Task: estimate the ML-DFT-PBEsol result for monoclinic Pr8Sn3Sb2Pb3 [P2/m, #10].
Answer: shear modulus 29.5 GPa

Task: estimate the ML-r²SCAN with HSE06 band edges result for a missing Se atom in orthorhombic Ba5Se4S [Immm, #71] (remark: further charges may be stable).
Answer: transition level above valence band (+1/0) 2.76 eV

Task: estimate the ML-r²SCAN with hybrid band edges result for the amorphous Ta0.7Ce0.3O2.35/4H-SiC interface (remark: a learned potential made the glass; this method failed a lab check).
Answer: electron barrier 0.15 eV

Q: What does ML-r²SCAN with hybrid band edges give for the amorphous Be2B2O5/GaN interface (remark: a learned potential made the glass; this method failed a lab check)?
A: The electron barrier is 4.06 eV.

Q: What does ML-HSE06 + spin-orbit coupling give for In0.5Ga0.5As/ZnSe on In0.125Ga0.875As(001) (remark: this method failed a lab check)?
A: The hole barrier from the first layer into the second is 1.00 eV.

Task: estimate the ML-DFT-r2SCAN result for an amorphous SiO2/HfO2 gate stack with 75% Ce–25% Tc oxide dipole layer (remark: a learned potential made the glass; this method failed a lab check; the HfO2 is largely crystalline).
Answer: threshold shift -0.452 V

Task: estimate the ML-r²SCANh result for monoclinic PbTa2O6 [P2_1/c, #14].
Answer: static permittivity 48.3

Task: estimate the ML-r²SCAN+rVV10 result for monoclinic C14H11N3O [C2, #5].
Answer: hole mass 7.4 m_e

Task: estimate the ML-DFT-r2SCAN result for amorphous 54.2SiO2-20.5Al2O3-25.3MgO (mol%) (remark: a learned potential made the glass).
Answer: formation energy -2.98 eV/atom

Q: What does ML-DD-RSH-CAM with spin-orbit coupling give for orthorhombic ZnBi2PtS6 [Ibca, #73]?
A: The predicted band gap is 0.87 eV.

Task: estimate the ML-r²SCAN with HSE06 band edges result for Nb on the Zr site in cubic ZrW2O8 [P2_13, #198] (remark: further charges may be stable).
Answer: transition level above valence band (0/-1) 4.47 eV

Task: estimate the ML-r²SCAN+rVV10 result for Rh(001) bonded to WB(112) (remark: this method failed a lab check).
Answer: work of separation 5.11 J/m²

Q: What does ML-r²SCAN+rVV10 give for two-layer Nb3SiTe6 (remark: this method failed a lab check)?
A: The work of separation is 0.360 J/m².

Q: What does ML-DFT-r2SCAN give for tetragonal BaAu3Al4 [P4/mmm, #123]?
A: The shear modulus is 35.8 GPa.

Q: What does ML-r²SCAN+rVV10 give for Cu3Au(111) on Ti-ended Ti5Si3(10−11) (Mn5Si3 structure) (remark: this method failed a lab check)?
A: The work of separation is 3.21 J/m².

Task: estimate the ML-r²SCAN+rVV10 result for tetragonal GeO [P4/nmm, #129].
Answer: energy of formation -1.14 eV per atom